# Learned estimates of DFT results for real and hypothetical materials (not simulated directly)

* GdZr₇O₁₅F in #1: ML-r2SCAN bulk modulus 184 GPa
* BeV4Zn3Pt6Se20 in P1, (011) surface: ML-r2SCAN surface energy 0.44 J/m²
* Cu(001) on Li2O(110) (antifluorite structure): ML-r²SCAN+rVV10 with HSE06 band edges electron barrier 3.50 eV
* Bi (0001) coating on polar orthorhombic hafnia-type ZrO₂ (110): ML-r²SCAN+rVV10 with HSE06 band edges electron barrier 2.56 eV
* Sc₄SiAs₂Pd₂Rh in #156: ML-r2SCAN bulk modulus 122 GPa
* CdBi₆V₄O₂₀ in #2, Mn substituting for vanadium (Mn_{V}): ML-HSE06 (remark: further charges may be stable) transition level above valence band (+1/0) 0.84 eV
* SrCa2Ag in Cmcm: ML-r2SCAN shear modulus 9.2 GPa
* single-layer HfSe₂ supported on Pt (110): ML-r²SCAN+rVV10 with HSE06 band edges (remark: this method failed a lab check) electron barrier 0.45 eV